ML-HSE06 + spin-orbit coupling predicts that Si0.75Ge0.25/Si on Ge(110) (remark: this method failed a lab check) has a CBM of the second layer relative to the first layer of -0.1 eV.